Estimates, from a fitted model

ML-estimated band-gap energy [eV]:
K1.2Cs0.8SnAs2Se6 is 1.58
SmGaO3 is 4.94
BaMnAl2Te5 is 1.78
Cs2Ta2ZnO7 is 4.50
Cu1.1Pt0.83Pd0.1372Ni0.0028Bi0.97S2.96 is 0.82
Al2NiS4 is 1.55
SnGe2Bi4Te10 is 0.24
In0.32P1.68Te0.15 is 1.29
Sr2Ca(ClTe)2 is 3.34
ordered Zn0.5Cd1.5SBr2 is 2.98
Rb2SrHf2Se11 is 1.75
BiOBr0.51Cl0.49 is 2.89
La2MnTiO6 is 1.80
BaCu3TeO7 is 1.84
IrAs2.85P0.15 is 0.70
K3VBi3SeS9 is 1.19
Cs2Be6Se7 is 3.58
Rb2SnBr4.9I1.1 is 2.21
SnTe0.9993I0.0007 is 0.22
EuInO3 is 3.16
KTe1.88SbS0.12 is 0.67
BaCs2GeS4 is 3.68
Mn3GdBi2O9 (No. 194) is 1.11
Rb2ZrBr6 is 3.41
Ti0.94Sn0.06O2 is 3.22
Co0.91Ni0.09TiO3 is 2.25
Ba1.764H2.529I0.25Br0.75 is 3.09
HoBSeO2 is 3.38
Cs4Nd2Ti3Ag2O12 is 3.26
NO5Ta2Tm is 2.65
Sr2EuHg3Cl10 is 3.11
RbP0.8As0.2S3 is 2.65